Surrogate-model predictions

[ML-HSE06] litharge-type SnO, F atom occupying an O site paired with Si replacing an O atom: binding energy of the +5 complex = -0.39 eV
[estimated HSE06] bixbyite Y2O3, first-neighbour pair formed by one Ge atom in place of a host Y atom and the Cu_i defect (remark: shallow levels aren't counted): +2/0 level, VBM-referenced = 3.3 eV
[ML-HSE06] h-BN (P63/mmc), chlorine in place of one nitrogen atom next to chlorine at a nitrogen site (remark: shallow levels aren't counted): location of ε(+1/0) above the valence band edge = 3.71 eV
[estimated HSE06] wurtzite GaN (P63mc), extra Ga atom between lattice sites and the O-on-N substitution side by side: pair binding energy (O_N(+1) + Ga_i(+1) + e⁻ → O_N–Ga_i(+1)) = 0.4 eV
[surrogate HSE06] β-Si3N4, Ge_Si substitutional defect and P substituting for Si on neighbouring sites (remark: shallow levels aren't counted): energy of the -3/-5 transition above the valence band top = 5.65 eV
[ML-HSE06] alpha-Al2O3 (R-3c), nearest-neighbour configuration of a single N atom replacing O and the K interstitial (remark: shallow levels aren't counted): energy of the +4/+3 transition below the conduction band bottom = 7.5 eV
[ML-predicted HSE06] 4H-SiC (P63mc), S-on-C substitution paired with one Sb atom in place of a host Si atom at nearest-neighbour distance: binding energy (positive if they attract) (S_C(+2) + Sb_Si(+1) → S_C–Sb_Si(+3)) = -1.49 eV
[surrogate HSE06] ferroelectric orthorhombic HfO2, In on the Hf site next to Sn in place of one Hf atom: binding energy (Fermi level at the conduction band's bottom) = -0.12 eV
[surrogate r2SCAN] AlAs, interstitially diffusing Sb carrying total charge +3, zinc-blende: migration barrier = 1.68 eV
[estimated HSE06] rutile GeO2 (P42/mnm), complex of barium substituting for germanium and chlorine replacing an oxygen atom: charge-neutral pair binding energy = 3.55 eV
[ML-estimated HSE06] rhombohedral LaAlO3 (R-3c), single Si atom replacing O and the Sr_Al substitutional defect on neighbouring sites (remark: shallow levels aren't counted): +5/+3 thermodynamic level (from VBM) = 2.34 eV
[ML-predicted HSE06] alpha-quartz SiO2 (P3221), carbon replacing an oxygen atom next to scandium replacing a silicon atom (remark: shallow levels aren't counted): transition level above valence band (-2/-3) = 6.14 eV
[ML-estimated r2SCAN] ZrO2 (P21/c), silicon migration by the vacancy mechanism, monoclinic, on O's site, paired with a vacancy of O, charge +2: migration barrier = 2.45 eV
[ML-HSE06] c-In2O3, complex of one H atom in an interstitial position and an interstitial Li atom at nearest-neighbour separation: binding energy (positive if they attract) (between neutral defects) = -0.22 eV
[ML-predicted HSE06] HfZrO4 (Pc), N_i defect next to the F_O substitutional defect, an ordered alloy: binding energy (positive if they attract) (F_O(+1) + N_i(+3) → F_O–N_i(+4)) = -0.17 eV
[estimated HSE06] wurtzite AlN, In replacing an Al atom beside a Fe atom occupying an Al site (remark: shallow levels aren't counted): +1/0 charge-state transition energy above the VBM = 0.45 eV
[ML-r2SCAN] fluorite-type CoSi2, vacancy-mediated Au_Si (V_Si partner): migration energy = 1.86 eV
[ML-predicted HSE06] rock-salt MgO, Sn on the Mg site beside Cl replacing an O atom: binding energy for all-neutral constituents = 0.93 eV
[ML-estimated HSE06] β-Ga2O3 (C2/m), Fe on Ga's site next to I on O's site (remark: shallow levels aren't counted): energy of the +2/+1 transition above the valence band top = 0.78 eV
[ML-estimated HSE06] GaAs, F on the As site paired with a As vacancy carrying total charge +3, zinc-blende: kinetic barrier to long-range diffusion = 2.37 eV
[ML-estimated HSE06] SiGe, ordered as zinc blende (the real alloy is random), nearest-neighbor pair of interstitial oxygen and a nickel atom at an interstitial site: binding energy (positive if they attract) (Fermi level at the valence band's top) = 0.31 eV
[estimated HSE06] C (Fd-3m), nearest-neighbour configuration of an extra Fe atom between lattice sites and an extra H atom between lattice sites: complex binding energy, Fe_i(+1) + H_i(+1) → Fe_i–H_i(+2) = 0.43 eV
[ML-predicted HSE06] bulk 2H-WSe2, Be_W-Mo_W pair: defect-pair binding energy for Be_W(-1) + Mo_W(0) → Be_W–Mo_W(-1) = 0.02 eV
[ML-estimated HSE06] zinc-blende InP, H interstitial immediately neighbouring one Ni atom in an interstitial position: binding energy (positive if they attract) (H_i(+1) + Ni_i(0) → H_i–Ni_i(+1)) = 0.34 eV